# A fitted model's guesses for real and hypothetical materials (not first-principles results)

ML-DFT-r2SCAN gives the BiCu/ZrO<sub>2</sub> interface (remark: a learned potential made the glass; this method failed a lab check) an effective work function of 4.39 eV.
ML-DFT-r2SCAN predicts that MgSi<sub>7</sub>P<sub>2</sub> (space group I-4m2, no. 119) has a static dielectric constant of 12.1.
ML-DFT-r2SCAN predicts that a (211)-oriented Mn<sub>24</sub>Pt<sub>5</sub> surface (space group I-43m, no. 217) has a surface energy of 1.72 J/m2.
ML-r2SCAN+rVV10 with HSE06 band edges gives Ga<sub>Cr</sub> in GaCr<sub>3</sub>Se<sub>5</sub> (space group C2/m, no. 12) (remark: further charges may be stable) a transition level above valence band (+1/0) of 0.19 eV.